## lanthanum tungsten oxide La₃WO (Pm3̄m, #221), (111)-oriented surface
ML-r2SCAN+rVV10 results
WF: 3.14 eV